Learned estimates of DFT results (not first-principles results)

We ran ML-r2SCAN meta-GGA on (Sr,V)Ox-inserted amorphous SiO2/HfO2 (inserted cations: 75% Sr, 25% V) (remark: a learned potential made the glass; this method failed a lab check; the HfO2 is largely crystalline) and found that its threshold-voltage change (ΔVTH) is -0.917 V.
We ran ML-r²SCAN+rVV10 on a film of LaRh (010) on TeO2 (110) (remark: this method failed a lab check) and found that its W_sep is 2.92 J m⁻².
When the Bi (0001)/Zr-terminated SrZrO3 (010) interface is calculated with ML-r²SCAN+rVV10 with HSE06 band edges, the electron Schottky barrier is 2.63 eV.
We ran ML-r2SCAN meta-GGA on a dilute Nb solute in Zr (P63/mmc) and found that its impurity solution energy relative to its pure element is 0.69 eV.